Rough figures, taken from calculations and perturbed at random

When S at a site normally held by O as a nearest neighbour of the C_Si substitutional defect in α-quartz SiO2 is calculated with approximate HSE06 (remark: C_Si–S_O can rearrange into a lower defect; the host may rearrange around C_Si–S_O(+2)), the binding energy associated with C_Si(+1) + S_O(+1) → C_Si–S_O(+2) is 1.85 eV.
We ran approximate HSE06 on gallium substituting for indium paired with substitutional gallium on the indium sublattice in bixbyite In2O3 and found that its neutral complex dissociation energy is -0.09 eV.
When the Sr_Hf-Ta_Hf pair in Hf0.5Zr0.5O2 in hafnia's polar orthorhombic form, with Hf and Zr in alternate (001) planes is calculated with approximate HSE06 (remark: the host may rearrange around Sr_Hf–Ta_Hf(+2); the host may rearrange around Sr_Hf(+1)), the binding energy (positive if they attract) (Sr_Hf(+1) + Ta_Hf(+1) → Sr_Hf–Ta_Hf(+2)) is -0.3 eV.
We ran approximate HSE06 on Al on the Si sublattice adjacent to O on the N sublattice in Si2N2O [Cmc21] and found that its charge-conserving binding energy for Al_Si(0) + O_N(+1) → Al_Si–O_N(+1) is 1.24 eV.
When Ca substituting for Hf in the first coordination shell of the Nb_Hf substitutional defect in monoclinic HfO2 is calculated with approximate HSE06, the ε(-1/-2) − E_V is 4.71 eV.
We ran approximate HSE06 on a nearest-neighbor pair of interstitial Ga and a C_O substitution in β-Ga2O3 and found that its +3/+1 level relative to the VBM is 2.29 eV.
We ran approximate HSE06 on the Ge_Si-Sb_Si pair in diamond cubic Si [Fd-3m] and found that its association energy for Ge_Si(0) + Sb_Si(+1) → Ge_Si–Sb_Si(+1) is 0.21 eV.
We ran approximate HSE06 on Ca at a site normally held by Al as a nearest neighbour of substitutional Ga on the Al site in corundum (Al2O3) (remark: some electrons of Ca_Al–Ga_Al(-3) may be the host's own; some electrons of Ga_Al(-2) may be the host's own) and found that its binding energy for E_F pinned at the conduction band's bottom is -0.5 eV.
We ran approximate HSE06 on a nearest-neighbor pair of substitutional Si on the Al sublattice and B at an Al site in wurtzite AlN [P63mc] and found that its energy gain upon B_Al(0) + Si_Al(-1) → B_Al–Si_Al(-1) is 0.6 eV.
When the first-neighbour pair formed by substitutional Ca on the La site and Mg on the Al sublattice in rhombohedral perovskite LaAlO3 is calculated with approximate HSE06, the fixed-charge binding energy (q = -2) is -0.36 eV.
We ran approximate r2SCAN on B on La moving with a neighbouring V_La carrying total charge -3 in La2O3 [P-3m1] (hexagonal) and found that its migration barrier (within the (0 0 1) plane) is 1.35 eV.
When vacancy-mediated Ca_Ga (V_Ga partner) carrying total charge -4 in zinc-blende GaSb is calculated with approximate HSE06 (remark: The guest and the vacancy have formal charges of one sign, so they may repel, and be kept together only by the definition), the diffusion barrier (in all three dimensions) is 2.34 eV.
When Ge migration by the vacancy mechanism in GaN [P63mc] (wurtzite, on Ga's site, paired with a vacancy of Ga, charge -2) is calculated with approximate HSE06, the migration barrier (within the (0 0 1) plane) is 2.36 eV.
We ran approximate HSE06 on a nearest-neighbor pair of a hydrogen interstitial and phosphorus replacing a selenium atom in 2H-WSe2 and found that its pair binding energy for a Fermi level at the valence band's top is 1.6 eV.
We ran approximate HSE06 on a H atom at an interstitial site beside substitutional B on the C sublattice in 3C-SiC and found that its energy of the +1/0 transition above the valence band top is 0.34 eV.
We ran approximate HSE06 on the Ca_Y-N_O pair in C-type Y2O3 and found that its binding energy (positive if they attract) (Fermi level at mid-gap) is -0.17 eV.
When Sn replacing a Ga atom beside Ga at an As site in zinc-blende GaAs is calculated with approximate HSE06 (remark: Ga_As–Sn_Ga(-1) can rearrange into a lower defect), the binding energy (positive if they attract) (Ga_As(-2) + Sn_Ga(+1) → Ga_As–Sn_Ga(-1)) is 1.3 eV.
When a Te vacancy paired with a Te vacancy in zinc-blende CdTe [F-43m] is calculated with approximate HSE06, the charge-conserving binding energy for v_Te(0) + v_Te(0) → v_Te–v_Te(0) is 0.94 eV.
When a Sn_C substitution beside Mg at a C site in C [Fd-3m] is calculated with approximate HSE06, the ε(+2/+1) referenced to the valence band edge is -0.31 eV.
When a vacancy of Mg next to a vacancy of O in MgO [Fm-3m] is calculated with approximate HSE06, the ε(+1/0) − E_V is 0.51 eV.
We ran approximate HSE06 on one Mg atom in place of a host Ti atom directly beside substitutional Nb on the Ti site in tetragonal SrTiO3 [I4/mcm] (remark: sensitive to the host's soft mode; the perfect host can distort, which the reference lacks; the host may rearrange around Mg_Ti–Nb_Ti(+1)) and found that its ε(+1/-1) above the valence band maximum is 0.41 eV.
We ran approximate HSE06 on an empty F lattice site as a nearest neighbour of the F monovacancy in alpha-CaF2 and found that its thermodynamic charge transition level (0/-1) from the valence band is 8.64 eV.
When a single Li atom replacing Zn immediately neighbouring one N atom in place of a host Se atom in zinc-blende ZnSe is calculated with approximate HSE06, the stabilization energy of the pair in Li_Zn(-1) + N_Se(-1) + h⁺ → Li_Zn–N_Se(-1) is 0.5 eV.
We ran approximate HSE06 on Ta on the Sn sublattice directly beside a single Sn vacancy in rutile SnO2 (remark: the host may rearrange around Ta_Sn–v_Sn(0); Ta_Sn–v_Sn can rearrange into a lower defect) and found that its transition level above valence band (0/-2) is 1.46 eV.
We ran approximate HSE06 on substitutional O on the S sublattice paired with Ta replacing a W atom in bulk 2H-WS2 and found that its complex binding energy with E_F at mid-gap is 0.32 eV.
We ran approximate r2SCAN on the interstitial Al atom in charge state +1 in bulk 2H-MoS2 and found that its migration barrier (within the (0 0 1) plane) is 1.61 eV.
When Ta migration by the vacancy mechanism in Al [Fm-3m] (fcc, on Al's site, paired with a vacancy of Al) is calculated with approximate r2SCAN, the rate-limiting migration barrier (in all three dimensions) is 2.34 eV.
When the nearest-neighbour configuration of F substituting for O and substitutional F on the O site in bixbyite Sc2O3 is calculated with approximate HSE06, the binding energy (positive if they attract) (F_O(0) + F_O(0) → F_O–F_O(0)) is 0.32 eV.
We ran approximate r2SCAN on interstitial Hf atoms, q = 0 in SiGe (ordered zinc-blende, unpaired electrons: 2) (remark: If the spin changes on the way, to 0 unpaired electrons, the barrier in HSE06 could be as low as 1.75 eV) and found that its migration barrier (in all three dimensions) is 2 eV.
We ran approximate r2SCAN on Sn in interstitial configuration in charge state +4 in TiO2 (anatase) (remark: In r2SCAN a form with the displaced host atom further from the guest, or the host further rearranged, lies up to 0.2 eV below the lowest compact form) and found that its activation energy for migration (in all three dimensions) is 1.28 eV.
When N replacing an O atom beside Cl replacing an O atom in monoclinic ZrO2 is calculated with approximate HSE06 (remark: the host may rearrange around Cl_O–N_O(+2)), the ε(+3/+2) above the valence band maximum is 1.46 eV.
When a vacancy on the Hf site next to a H atom at an interstitial site in hafnon, HfSiO4 is calculated with approximate HSE06 (remark: the host may rearrange around v_Hf–H_i(+2); the host may rearrange around v_Hf–H_i(+1)), the +2/+1 ionization level above the VBM is 0.85 eV.